Neural-network predictions for materials that may not exist (not calculations):

Calculations on the neutral oxygen vacancy (VO) in SrGa2O4 [#4] (in the oxygen-rich limit) with ML-HSE06 hybrid DFT yield a formation energy of 4.08 eV.

With ML-r2SCAN meta-GGA, we obtain for the neutral nitrogen vacancy (VN) in Sc2BN [#63] (in the nitrogen-rich limit) a formation energy of 4.28 eV.

With ML-r2SCAN meta-GGA, we obtain for a neutral C vacancy in CPN3 [P21] (C-rich) a formation energy of 1.42 eV.

Calculations on the neutral oxygen vacancy (VO) in TiRuO4 [#141] (in the oxygen-rich limit) with ML-r2SCAN meta-GGA yield a formation energy of 3.26 eV.